ordered GaSb$_{0.125}$As$_{0.875}$ (space group P-1, #2), calculated at 300 K by ML-r²SCAN -> isotopically pure lattice thermal conductivity 22.7 W/(m K)
VS (space group Cmcm, #63), point defect $\mathrm{Vac_{S}}^{0}$, S-rich limit by ML-r²SCAN -> formation energy E$_f$ 4.42 eV
Hf$_4$CuSi$_4$ on top of AlN(10-10) by ML-r²SCAN -> interfacial energy 2.00 J/m^2
Al$_{0.8125}$Ga$_{0.1875}$Sb/Hg$_{0.3125}$Cd$_{0.4375}$Mg$_{0.25}$Te interface, strained to In$_{0.375}$Ga$_{0.625}$As (001) by ML-HSE06 + spin-orbit coupling (remark: this method failed a lab check) -> CBO (second layer − the first layer) -0.46 eV
bilayer Hf$_2$PS$_2$ by ML-r2SCAN+rVV10 (remark: this method failed a lab check) -> energy per unit area required to separate the layers 0.324 J/m^2
In$_{0.5}$Al$_{0.5}$As/InP interface, strained to Ge (110) by ML-HSE06 + spin-orbit coupling (remark: this method failed a lab check) -> CBO (second layer − the first layer) -0.17 eV
MgInAlS$_4$ (space group Imma, #74), point defect $\mathrm{V_{S}}^{0}$, S-rich limit by ML-HSE06+D3 -> formation energy E$_f$ 2.81 eV
Pd$_{12}$InSb$_3$ (space group P4/mmm, #123) by ML-r²SCAN -> heat of formation -0.41 eV per atom
Zn$_8$Al (space group I4/mmm, #139), point defect $\mathrm{V_{Al}}^{0}$, Al-rich limit by ML-r²SCAN -> formation energy E$_f$ 0.23 eV
a-Hf$_{0.89}$Y$_{0.11}$O$_{0.78}$N$_{0.78}$ by ML-r2SCAN with HSE06's shift (remark: a learned potential made the glass; this method failed a lab check) -> estimated Tauc gap 3.21 eV
Cs$_2$Cr$_2$HAsO$_{10}$ (space group P3$_2$, #145) by ML-HSE06 -> estimated band gap 4.28 eV
La0.5Bi0.5Al0.75Sc0.25O3/Sr0.5Pb0.5Hf0.75Ti0.25O3 on AgNbO3(001) by an ML model of a dielectric-dependent hybrid + spin-orbit coupling (remark: this method failed a lab check) -> CBO (second layer − the first layer) -0.11 eV